Formula  Space group  Case  Functional  Dissolution energy from the elemental solute [eV]
Zn  I-43m  dilute Rh solute  ML-DFT (r2SCAN)  -1.0
Ti  P6_3/mmc  dilute Co impurity  ML-DFT (r2SCAN)  0.6
Ru  Im-3m  dilute Ga solute  ML-DFT (r2SCAN)  -0.5
Mg  Fm-3m  dilute Fe solute  ML-DFT (r2SCAN)  1.0
Zr  P63/mmc  dilute Mn solute  ML-DFT (r2SCAN)  0.4
Ta  Im-3m  dilute Zr impurity  ML-DFT (r2SCAN)  0.7
Sn  I4/mmm  dilute Zr solute  ML-DFT (r2SCAN)  0.2